Machine-learning estimates, not calculations

Within ML-predicted r²SCAN+rVV10, matlockite-type LaOCl(001) covered by CuAu(101) (remark: this method failed a lab check: a work of adhesion's change between two substrates) is found to have a work of interfacial separation per unit area of 0.46 J m-2. Within ML-predicted r²SCAN+rVV10, R-3m Sr2NBr(10-14) on F-43m LiZnN(110) is found to have an interface separation energy of 0.96 J m-2. Within ML-predicted r²SCAN+rVV10, NdCd(110) [Pm-3m] grown on Nb3Au(100) [Pm-3n] is found to have an interface separation energy of 2.8 J m-2. Within ML-predicted r²SCAN+rVV10, MnSb(10-10) [P63/mmc] grown on VTc(111) [Pm-3m] is found to have an interface separation energy of 3.16 J m-2.